Estimated by a model fitted to DFT

Compound, Theory, Work of separation [J/m²]
P21/m hafnium tritelluride (001) deposited on Cmcm nickel monoboride (111), surrogate r2SCAN+rVV10, 0.75